However they are worded, all statements below give machine-learned estimates of the named method's results, not calculations or measurements. Some random noise has been added.

With the surrogate HSE06 functional, the stepwise interstitial binding energy for a vacant site bordered by one Ge in substitutional positions in Si (Fd-3m) after capturing B at an interstitial site (remark: all defects neutral) works out to 7.3 eV.
Modelling a pair of adjacent defects in silicon comprising an interstitial Li atom and the Mn interstitial with surrogate HSE06, one finds that the binding energy (energy released when two neutral defects form a neutral pair) is 1.0 eV.
Based on surrogate HSE06, the incremental binding energy (separate cluster and interstitial minus the combined complex, all neutral) for Si (Fd-3m) containing the Cr_i defect attached to the vacancy-centred P4V cluster is estimated at about 2.42 eV.
The defect binding energy (pair and separate parts all uncharged, positive means bound) for a single Cl interstitial adjacent to the Mn_Ge substitutional defect in Ge, according to surrogate HSE06, is 1.2 eV.
The surrogate HSE06 data give the binding energy (energy released when two neutral defects form a neutral pair) for a pair of adjacent defects in SiGe, ordered as zinc blende (the real alloy is random) comprising Bi at a site normally held by Si and Cr at an interstitial site as 0.1 eV.
For the nearest-neighbour pair of the B-on-Si substitution and an extra W atom between lattice sites in silicon, the binding energy (neutral pair relative to its separate neutral parts, positive if bound) at the surrogate HSE06 level of theory is about 1.4 eV.
Going by surrogate HSE06, the binding energy (cost of moving the two defects far apart, all species neutral) for Ge with the Cr_Ge substitutional defect sitting right next to a substitutional Cr atom should be 2.4 eV.
According to surrogate HSE06, the binding energy (drop in energy from two distant neutral defects to one neutral pair) for SiGe with substitutional B on the Si site sitting right next to the Au_Ge substitutional defect equals about 0.09 eV.
In the case of the nearest-neighbour configuration of interstitial Co and a single In atom replacing Si in SiGe, the association energy (energy released on pairing, with all species neutral) from surrogate HSE06 is 1.1 eV.
Method: surrogate HSE06; property: neutral-pair binding energy (positive when the pair is more stable than its separate neutral parts); structure: the nearest-neighbour pair of interstitial Hf and H substituting for Si in SiGe, ordered as zinc blende (the real alloy is random); value: about 2.8 eV.
